Surrogate-model predictions for materials that may not exist (not simulated directly):

ML-r2SCAN run on ErSb on top of AlP(110) finished: interface energy = 0.73 J/m²
ML-r2SCAN run on PdRhRuV in No. 47 finished: shear modulus = 144 GPa
ML-HSE06 run on Ca3Cr2HfO9 in P21 finished: electronic permittivity = 5.16
ML-HSE06 with spin–orbit coupling run on Hg0.5625Zn0.4375S0.9375Te0.0625–GaP heterointerface grown on GaAs(110) (remark: this method failed a lab check) finished: hole barrier from the first layer into the second = -0.39 eV
ML-r2SCAN+rVV10 run on C28H24O4S4 in No. 4 finished: hole mass = 5.9 m_e
ML-r2SCAN+U run on MnFe2TiO6 in Pna21 finished: energy of formation = -2.25 eV per atom
ML-r2SCAN+rVV10 run on melt-quenched amorphous 52.7Ta2O5·47.3BaO (remark: a learned potential made the glass) finished: formation energy = -3.18 eV/atom
ML-r2SCAN run on ErTh3Sb12Ir4 (11-26) in No. 191 finished: surface energy = 0.82 J/m²
ML-r2SCAN+rVV10 run on ZnNdCaLiAsCl5 in No. 166 finished: mean electron mass = 0.59 electron masses
ML-HSE06 with spin–orbit coupling run on AlxGa1−xAs (x = 0.75)–GaSb heterointerface grown on GaAs(001) (remark: this method failed a lab check) finished: hole barrier from the first layer into the second = -1.58 eV
ML-r2SCAN+rVV10 run on interface between Bi(0001) and WC-terminated W2C(110) (ζ-Fe2N structure) (remark: this method failed a lab check) finished: work of separation = 1.62 J/m²
ML-r2SCAN run on Ca2Si8C7 in No. 111 finished: static permittivity = 14.5
ML-r2SCAN run on Ca2BN in P4/mmm finished: bulk modulus = 56 GPa
ML-r2SCAN run on TcSrF6 (100) in No. 12, from the bulk band edges finished: ionization potential = 7.54 eV
ML-r2SCAN+rVV10 run on melt-quenched amorphous 87.8SnO2·5.8Al2O3·6.3HfO2 (remark: a learned potential made the glass) finished: Young's modulus = 134 GPa
ML-r2SCAN+rVV10 with HSE06 band edges run on CoSi(110) [P2_13]/MgTe(11-20) [P6_3mc] contact (remark: this method failed a lab check) finished: electron barrier = 1.45 eV
ML-r2SCAN+rVV10 with HSE06 band edges run on Im-3m W(100) on I4/mmm Ca4As2O(101) (remark: this method failed a lab check) finished: electron barrier = 0.13 eV
ML-r2SCAN run on a-SiO2/a-HfO2 interface with B–Li oxide interlayer (cation ratio 50:50, total cation dose 3.6×10¹⁴ cm⁻²) (remark: a learned potential made the glass; this method failed a lab check; the HfO2 is largely crystalline) finished: threshold shift = -0.714 V
ML-HSE06 run on Zr(SeO4)2·4H2O in No. 70 finished: predicted band gap = 5.90 eV
ML-r2SCAN+rVV10 run on Y2OBr3 in C2/m finished: hole mass = 11.1 m_e
ML-r2SCAN+rVV10 with HSE06 band edges run on I4/m Nb5Se4(100) on Pm-3m LaAlO3(110) (remark: this method failed a lab check) finished: electron barrier = 0.86 eV
an ML model of a dielectric-dependent hybrid with spin–orbit coupling run on β-Al0.5In0.25Ga1.25O3–β-(AlxIn1−x)2O3 (x = 0.75) heterointerface grown on β-AlIn0.5Ga0.5O3(−201) (remark: this method failed a lab check) finished: hole barrier from the first layer into the second = 0.28 eV
ML-r2SCAN+rVV10 with HSE06 band edges run on PtS2 in No. 166, H interstitial defect (remark: further charges may be stable) finished: transition level above valence band (+1/0) = 1.27 eV
ML-r2SCAN+rVV10, averaged at 300 K run on GaCdSbSe in No. 160 finished: mean hole mass = 0.313 mₑ